Machine-learning estimates, not calculations

Cu(111) [Fm-3m] with a TaB(010) [Cmcm] overlayer / ML-estimated r²SCAN+rVV10 / separation work 4.2 J/m²